Predictions of a model fitted to DFT for known or invented materials (not first-principles results)

Q: What does ML-r2SCAN+rVV10 give for amorphous La96Mg4 oxynitride with 19% N (remark: a learned potential made the glass)?
A: The energy of formation is -3.1 eV/atom.

Q: What does ML-r2SCAN+rVV10 with HSE06 band edges give for SrTiO₃(110) [Pm3̄m] with a Rb₂S(110) [Fm3̄m] overlayer, fit 2?
A: The Ev(Rb₂S) - Ev(SrTiO₃) is 1.4 eV.

Q: What does ML-r2SCAN+D4 give for Rb2AuBr (Cmcm) (remark: without LO-TO splitting)?
A: The top zone-centre optical mode is 134 cm⁻¹.

Task: estimate the ML-r2SCAN with HSE06 band edges result for SnP3 on c-BN(001) (remark: this method failed a lab check).
Answer: electron Schottky barrier 3.0 eV

Task: estimate the ML-vdW-DF3-opt2 result for the (001) surface of TaTe4 (P4/ncc).
Answer: work function 4.5 eV

Task: estimate the ML-r2SCAN and r2SCAN+rVV10 result for SnKBr₃ (P6₃/m).
Answer: static dielectric constant 12

Task: estimate the ML-r2SCAN+rVV10 with HSE06 band edges result for I on S's site in SnS2 (P63mc) (remark: further charges may be stable).
Answer: E(-/0) - E_VBM 2.1 eV

Task: estimate the ML-HSE06 result for In₃LiSb₃P (P4₂/mnm).
Answer: predicted bandgap energy 0.7 eV